Estimates, from a fitted model

# ML-estimated stiffness coefficient C12 [GPa]; ML-estimated heat of formation [eV atom⁻¹]; ML-estimated θ_D [K]; ML-estimated melting point T_m [K]; ML-estimated mean atomic volume [Å³/atom]
SrCa4Cd2Te7: 29 -1.42 198 1400 32
ordered K0.5Rb0.5Br: 6.0 -2.03 149 920 39
Rh3.04Ga0.8096Cu0.0704Ta0.08 (Pm-3m): 190 -0.34 364 1700 13.9
NbTeF9: 9 -2.62 208 430 15.9
Ba3Nb2CdO9: 90 -2.99 385 2000 14.4
InGe2 (P6_3/mmc): 52 0.05 199 540 22
YBr0.5F2.5: 46 -4.06 336 1400 15.1
Zn0.74Fe0.18Mg0.076Ca0.004Al2O4: 170 -3.06 752 2000 9.6
Lu3InO6: 110 -3.40 383 2600 13.7
NaCdCl3 (Pm-3m): 19 -1.64 210 710 25
ZrAu: 130 -0.59 267 1900 19.6
La3Si7: 50 -0.63 370 1700 21
TbAl8Zn4: 47 -0.23 430 1200 17.0
Al0.8Co6.2568Hf0.0632W0.88 (Pm-3m): 180 -0.10 448 1600 11.6
CoBr6Rh (R-3): 10 -0.59 171 650 26
FI: 11 -0.87 138 350 25